## HfTiMoPd in No. 99
ML-r²SCAN results
predicted Eg: 0.00 eV